Surrogate-model predictions

ML-estimated r²SCAN+rVV10 run on P-3m1 Ta2C(01-11) on Pm-3m RuAl(110) finished: work of interfacial separation = 4.43 J/m²
ML-estimated r²SCAN+rVV10 run on fcc Rh(111)/orthorhombic LaRh(111) stack finished: work of interfacial separation = 3.51 J/m²
ML-estimated r²SCAN+rVV10 run on hexagonal HfB2(11-20)/rhombohedral Fe2O3(01-12) stack (remark: this method failed a lab check: work of separation) finished: work of interfacial separation = 2.41 J/m²
ML-estimated r²SCAN+rVV10 run on D03 Fe3Al(111)/hexagonal NbN(10-10) stack finished: work of interfacial separation = 3.47 J/m²
ML-estimated r²SCAN+rVV10 run on orthorhombic CuTe(001)/cubic AlAs(110) stack (remark: this method failed a lab check: work of separation) finished: work of interfacial separation = 0.24 J/m²
ML-estimated r²SCAN+rVV10 run on monoclinic Cu2SiS3(010)/trigonal ZrS2(0001) stack finished: work of interfacial separation = 0.23 J/m²
ML-estimated r²SCAN+rVV10 run on tetragonal Cr5B3(112)/tetragonal PdHg(110) stack finished: work of interfacial separation = 2.95 J/m²
ML-estimated r²SCAN+rVV10 run on Mg(0001)/RhSi(001) interface (remark: this method has passed no lab check, and failed one on pairs that react) finished: work of separation (WoS) = 2.15 J/m²
ML-estimated r²SCAN+rVV10 run on Pm-3n V3Ge(111) on P63/mmc K3P(0001) (remark: this method failed a lab check: work of separation) finished: work of interfacial separation = 0.94 J/m²
ML-estimated r²SCAN+rVV10 run on P63/mmc Co(10-11) on P63/mmc MoSe2(0001) (remark: this method failed a lab check: work of separation) finished: work of interfacial separation = 1.13 J/m²
ML-estimated r²SCAN+rVV10 run on Fd-3m PrPt2(110) on C2/m Al2O3(100) (remark: this method failed a lab check: work of separation) finished: work of interfacial separation = 0.85 J/m²
ML-estimated r²SCAN+rVV10 run on zinc-blende AlSb(110)/cubic GaN(100) stack finished: work of interfacial separation = 2.7 J/m²
ML-estimated r²SCAN+rVV10 run on orthorhombic PtGe(001)/NaCl-type ThGe(100) stack finished: work of interfacial separation = 1.98 J/m²
ML-estimated r²SCAN+rVV10 run on orthorhombic Ag3PS4(100)/rhombohedral BaSiF6(11-20) stack finished: work of interfacial separation = 0.24 J/m²
ML-estimated r²SCAN+rVV10 run on orthorhombic SrCaGe(100)/trigonal CaSb2O6(11-20) stack finished: work of interfacial separation = 2.11 J/m²
ML-estimated r²SCAN+rVV10 run on tetragonal Ag2BaGeS4(001)/rhombohedral AgInO2(01-12) stack finished: work of interfacial separation = 0.79 J/m²
ML-estimated r²SCAN+rVV10 run on cubic TiC(100)/rhombohedral GeSb2Te4(0001) stack (remark: this method failed a lab check: work of separation) finished: work of interfacial separation = 0.45 J/m²
ML-estimated r²SCAN+rVV10 run on tetragonal Ti5Te4(100)/tetragonal ZrO2(100) stack (remark: this method failed a lab check: work of separation) finished: work of interfacial separation = 0.78 J/m²
ML-estimated r²SCAN+rVV10 run on orthorhombic TlI(111)/loellingite FeAs2(010) stack finished: work of interfacial separation = 0.48 J/m²
ML-estimated r²SCAN+rVV10 run on rhombohedral LiPb(01-12)/hexagonal Cd(0001) stack finished: work of interfacial separation = 0.84 J/m²
ML-estimated r²SCAN+rVV10 run on orthorhombic BaAg2(011)/monoclinic Hf2Te(001) stack finished: work of interfacial separation = 0.96 J/m²
ML-estimated r²SCAN+rVV10 run on cubic V3Sb(100)/cubic PbSe(100) stack (remark: this method failed a lab check: work of separation) finished: work of interfacial separation = 1.77 J/m²
ML-estimated r²SCAN+rVV10 run on monoclinic AlNbO4(001)/orthorhombic AlInN2(100) [wurtzite (11-20)] stack finished: work of interfacial separation = 1.15 J/m²
ML-estimated r²SCAN+rVV10 run on rock-salt TbAs(100)/cubic LaCd(100) stack finished: work of interfacial separation = 1.77 J/m²
ML-estimated r²SCAN+rVV10 run on I41/amd YSi2(001) on Pm-3m MgAu(100) finished: work of interfacial separation = 2.37 J/m²
ML-estimated r²SCAN+rVV10 run on Pnma LaGaO3(001) on Fd-3m ZnAl2O4(110) finished: work of interfacial separation = 3.03 J/m²
ML-estimated r²SCAN+rVV10 run on cubic HfC(100)/monoclinic TaS3(10-2) stack finished: work of interfacial separation = 1.02 J/m²
ML-estimated r²SCAN+rVV10 run on cubic CdTe(100)/cubic Mg2Sn(110) stack finished: work of interfacial separation = 0.67 J/m²
ML-estimated r²SCAN+rVV10 run on C2/m Nb2Se(001) on Pbam Y4C5(110) finished: work of interfacial separation = 1.53 J/m²
ML-estimated r²SCAN+rVV10 run on cubic Rb2SnCl6(100)/cubic SrCl2(110) stack finished: work of interfacial separation = 0.25 J/m²
ML-estimated r²SCAN+rVV10 run on fcc Al(111)/SiO2(101) (P41212) stack (remark: this method failed a lab check: work of separation) finished: work of interfacial separation = 2.01 J/m²
ML-estimated r²SCAN+rVV10 run on hexagonal WN(0001)/tetragonal FePt(100) stack finished: work of interfacial separation = 5.49 J/m²